# Machine-learning estimates for real and hypothetical materials

Q: What does ML-r2SCAN+rVV10 with HSE06 band edges give for a vanadium vacancy in Au3VTe4 in P-43m (remark: further charges may be stable)?
A: The charge-state transition level (+/0) referenced to the VBM is 0.10 eV.